Surrogate-model predictions

MoB2(01-12)/RbLuS2(0001) stack by estimated r2SCAN+rVV10 (remark: this method failed a lab check: work of separation) → ideal work of separation (W_sep) 0.64 J m⁻²
InBi(102)/IrGe(001) stack by estimated r2SCAN+rVV10 → ideal work of separation (W_sep) 1.68 J m⁻²